ML-r2SCAN+rVV10 with HSE06 band edges gives the α-cristobalite-type silica(111)/CuZn(110) interface an Ec − EF at the interface of 4.74 eV.
ML-r2SCAN+rVV10 with HSE06 band edges predicts that the lead tungstate (101)/zinc(0001) interface has an Ec − EF at the interface of 1.79 eV.
ML-r2SCAN+rVV10 with HSE06 band edges predicts that the antimony trioxide (100)/cadmium(0001) interface has an Ec − EF at the interface of 0.96 eV.
ML-r2SCAN+rVV10 with HSE06 band edges gives the baddeleyite-type zirconia(001)/Pt3Sn(111) interface an Ec − EF at the interface of 1.70 eV.
ML-r2SCAN+rVV10 with HSE06 band edges gives the magnesium fluoride (110)/iridium(111) interface an Ec − EF at the interface of 3.59 eV.
ML-r2SCAN+rVV10 with HSE06 band edges predicts that CuPd(110) on LaAlO3(10−14) (rhombohedral perovskite structure) has an Ec − EF at the interface of 1.97 eV.
ML-r2SCAN+rVV10 with HSE06 band edges predicts that the rutile-type silica(100)/ruthenium(0001) interface has an Ec − EF at the interface of 2.78 eV.
ML-r2SCAN+rVV10 with HSE06 band edges gives the magnesium oxide (001)/molybdenum(110) interface an Ec − EF at the interface of 3.05 eV.
ML-r2SCAN+rVV10 with HSE06 band edges predicts that the β-silicon nitride-type silicon nitride (0001)/AgMg(110) interface has an Ec − EF at the interface of 3.55 eV.
ML-r2SCAN+rVV10 with HSE06 band edges predicts that the potassium bromide (001)/cadmium(0001) interface has an Ec − EF at the interface of 2.37 eV.
ML-r2SCAN+rVV10 with HSE06 band edges gives Pd(001) on Li3PO4(110) (lithiophosphate structure) an Ec − EF at the interface of 5.02 eV.
ML-r2SCAN+rVV10 with HSE06 band edges gives Cd(0001) on Li2SiO3(100) (lithium metasilicate structure) an Ec − EF at the interface of 3.32 eV.
ML-r2SCAN+rVV10 with HSE06 band edges gives CoAl(110) on Y2SiO5(−111) (X2 oxyorthosilicate structure) an Ec − EF at the interface of 2.82 eV.
ML-r2SCAN+rVV10 with HSE06 band edges predicts that Ni(001) on LaScO3(001) (orthorhombic perovskite structure) has an Ec − EF at the interface of 2.32 eV.
ML-r2SCAN+rVV10 with HSE06 band edges gives the niobium pentoxide (100)/palladium(111) interface an Ec − EF at the interface of 0.64 eV.
ML-r2SCAN+rVV10 with HSE06 band edges gives the BaO-ended barium stannate (001)/titanium aluminide (101) interface an Ec − EF at the interface of -0.71 eV.